Hg0.625Zn0.375Se/InP on In0.5Al0.5As0.5625P0.4375(001) was studied in ML-HSE06+SOC (remark: this method failed a lab check), where its barrier height for holes going from Hg$_{0.625}$Zn$_{0.375}$Se to InP equals 0.14 eV.
In$_{0.5}$Ga$_{0.5}$As$_{0.1875}$P$_{0.8125}$/In$_x$Al$_{1-x}$As (x = 0.5625) (substrate: InAs(001)) was studied in ML-HSE06+SOC (remark: this method failed a lab check), where its barrier height for holes going from In$_{0.5}$Ga$_{0.5}$As$_{0.1875}$P$_{0.8125}$ to In$_{0.5625}$Al$_{0.4375}$As equals 0.11 eV.